ML estimates for real and hypothetical materials (not calculations):

Formula & Space group & Method & Wavelength of the reflectance dip [nm] \\
\hline
Y$_2$GePd$_{16}$ & P4$_2$nm, no. 102 & ML-r2SCAN & 492 \\
RuTh$_3$Te$_2$ & P4/mmm, no. 123 & ML-r²SCAN+rVV10 & 620 \\
Ru$_6$NiFe$_2$Nb$_9$ & P4/mmm, no. 123 & ML-r2SCAN & 535 \\
Th$_6$PdMg$_2$ & P$\bar{3}$m1, no. 164 & ML-r2SCAN & 594 \\
CrVGe & P4/nmm, no. 129 & ML-r2SCAN & 500 \\
Al$_6$AgSr & P4/mmm, no. 123 & ML-r2SCAN & 699 \\
Pt$_3$Ir$_9$Ni$_2$Ga$_4$Zn$_{12}$ & P$\bar{6}$, no. 174 & ML-r2SCAN & 474 \\
CuNiMg$_2$Ge$_2$ & Ibam, no. 72 & ML-r2SCAN & 518 \\
CaBe2Ge2-type Co$_2$ThP$_2$ & - & ML-r2SCAN & 592 \\
Hf2Ga8AgB3C & P-3m1 & ML-r2SCAN & 520 \\
Mg$_2$ZrBa & Cmcm, no. 63 & ML-r2SCAN & 567 \\
Rh$_{16}$Zr$_3$Hf$_3$YSr & R$\bar{3}$m, no. 166 & ML-r2SCAN & 521 \\